ML estimates for real and hypothetical materials:

Crystal & Space group & Case & Functional & ΔE$_f$ [eV] \\
\hline
C10H8O4N6 & P-1 & neutral O vacancy, O-rich & ML-r²SCAN & 1.79 \\
Ca$_2$MgAgN & P4/mmm, No. 123 & neutral missing nitrogen atom, N-rich limit & ML-r²SCAN & 2.31 \\
TiTaW$_2$C$_4$ & P$\bar{3}$m1, No. 164 & neutral missing carbon atom, C-rich limit & ML-r²SCAN & -0.08 \\
TaO(AsO$_4$) & P2$_1$2$_1$2$_1$, No. 19 & neutral missing oxygen atom, O-rich limit & ML-r²SCAN & 2.47 \\